Estimates, from a fitted model

# ML-estimated static dielectric constant; ML-estimated Debye temperature [K]; ML-estimated melting temperature [K]; ML-estimated band gap [eV]
Ga$_{2}$GeSe$_{5}$, 10.6 234 1107 2.07
Bi$_{2}$Fe$_{2}$Gd$_{2}$TeO$_{12}$, 31.1 366 1537 2.21
Ba2InNbMo0.0198Te0.0002O6.06, 30.7 455 2273 3.53
Ca0.79Sr0.21MnO3, 36.3 618 1908 1.45
PbTi0.4Hf0.6O3, 277 295 1557 3.62
Re$_{3}$Sr$_{5}$NO$_{18}$, 11.6 303 1346 2.89
Eu0.9Sr0.1Cd2P2, 19.5 259 1370 1.25
Zn2RuC10Br2O10, 3.80 235 749 3.95